This thesis concerns TiPd2, which has an ML-estimated melting point of 1413 K.
This thesis concerns CeGa3Pt [I4mm, no. 107], which has an ML-estimated a lattice parameter of 3.658 Angstrom.
This thesis concerns AlMg2Te4Cu, which has an ML-estimated direct gap E_g^d of 1.71 eV.
This thesis concerns Cs0.04Rb0.96, which has an ML-estimated bulk modulus of 2.4 GPa.